Q: What does an ML model of a dielectric-dependent hybrid+SOC give for β-In₀.₂₅Ga₁.₇₅O₃/β-Al₁.₅In₀.₅O₃ on β-In₀.₂₅Ga₁.₇₅O₃(−201) (remark: this method failed a lab check)?
A: The conduction-band offset (β-Al₁.₅In₀.₅O₃ minus β-In₀.₂₅Ga₁.₇₅O₃) is 1.04 eV.

Q: What does an ML model of a dielectric-dependent hybrid+SOC give for La₀.₅Y₀.₅Al₀.₂₅In₀.₇₅O₃/La₀.₅Y₀.₅Ga₀.₅Sc₀.₅O₃ on PbHf₀.₅Ti₀.₅O₃(001) (remark: this method failed a lab check)?
A: The conduction-band offset (La₀.₅Y₀.₅Ga₀.₅Sc₀.₅O₃ minus La₀.₅Y₀.₅Al₀.₂₅In₀.₇₅O₃) is 1.15 eV.

Task: estimate the ML model of a dielectric-dependent hybrid+SOC result for β-AlGaO₃/β-AlIn₀.₅Ga₀.₅O₃ on β-AlGaO₃(010) (remark: this method failed a lab check).
Answer: conduction-band offset (β-AlIn₀.₅Ga₀.₅O₃ minus β-AlGaO₃) -1.23 eV

Task: estimate the ML model of a dielectric-dependent hybrid+SOC result for KSbO₃/KNb₀.₂₅Sb₀.₇₅O₃ on Sr₀.₅Ca₀.₅TiO₃(001) (remark: this method failed a lab check).
Answer: conduction-band offset (KNb₀.₂₅Sb₀.₇₅O₃ minus KSbO₃) 2.16 eV

Task: estimate the ML model of a dielectric-dependent hybrid+SOC result for Ba₀.₅Sr₀.₅TiO₃/Sr₀.₅Pb₀.₅HfO₃ on SrSnO₃(001) (remark: this method failed a lab check).
Answer: conduction-band offset (Sr₀.₅Pb₀.₅HfO₃ minus Ba₀.₅Sr₀.₅TiO₃) 1.44 eV

Task: estimate the ML model of a dielectric-dependent hybrid+SOC result for K₀.₅Ag₀.₅TaO₃/Ba₀.₅Sr₀.₅TiO₃ on SrTiO₃(001) (remark: this method failed a lab check).
Answer: conduction-band offset (Ba₀.₅Sr₀.₅TiO₃ minus K₀.₅Ag₀.₅TaO₃) -0.18 eV

Q: What does an ML model of a dielectric-dependent hybrid+SOC give for La0.5Bi0.5InO3/BaZr0.5Sn0.5O3 on BaHf0.5Sn0.5O3(001) (remark: this method failed a lab check)?
A: The conduction-band offset (BaZr₀.₅Sn₀.₅O₃ minus La₀.₅Bi₀.₅InO₃) is 1.47 eV.

Q: What does an ML model of a dielectric-dependent hybrid+SOC give for β-Al₁.₅In₀.₅O₃/β-Al₁.₂₅Ga₀.₇₅O₃ on β-Al₀.₂₅In₀.₂₅Ga₁.₅O₃(010) (remark: this method failed a lab check)?
A: The conduction-band offset (β-Al₁.₂₅Ga₀.₇₅O₃ minus β-Al₁.₅In₀.₅O₃) is 0.42 eV.